{"formula": "Ru(10-11)–GaSe monolayer interface", "xc": "ML-r2SCAN+rVV10 with HSE06 band edges", "remark": "this method failed a lab check", "Schottky barrier Φ_n [eV]": 0.96}
{"formula": "monolayer antimonene on Ag(100)", "xc": "ML-r2SCAN+rVV10 with HSE06 band edges", "remark": "this method failed a lab check", "Schottky barrier Φ_n [eV]": 0.64}
{"formula": "Pd(111)–GeS monolayer interface", "xc": "ML-r2SCAN+rVV10 with HSE06 band edges", "remark": "this method failed a lab check", "Schottky barrier Φ_n [eV]": 1.07}
{"formula": "VN(100)–ZrS2 monolayer interface", "xc": "ML-r2SCAN+rVV10 with HSE06 band edges", "remark": "this method failed a lab check", "Schottky barrier Φ_n [eV]": 0.31}